These calculated values have been blurred a little, so none is exact

| Crystal | Symmetry | Case | Method | Remark | Result |
|---|---|---|---|---|---|
| HfSiO4 | I41/amd | N at an O site paired with a missing O atom | approximate HSE06 | some electrons of v_O(-3) may be the host's own | equilibrium binding energy at the conduction band's bottom -0.81 eV |
| HfZrO4 | Pc | Al on Hf's site next to W on Hf's site, an ordered alloy | approximate HSE06 | - | binding energy of the complex formed via Al_Hf(0) + W_Hf(+2) → Al_Hf–W_Hf(+2) 0.05 eV |